As a reference point, intermetallic Ti2In has an ML-estimated atomic volume Ω of 18.2 Å³.